Estimates for ideal, clean interfaces

When hexagonal Dy(0001) grown on rhombohedral Y₆WO₁₂(101̄1) is calculated with ML-r2SCAN+rVV10 (remark: this method failed a lab check: work of separation), the work of separation W_sep is 2.61 J/m^2.